TaW₇Si₁₆ (tantalum tungsten silicide) in I4/mmm
functional: ML-r²SCAN
estimated bandgap energy: 0.00 eV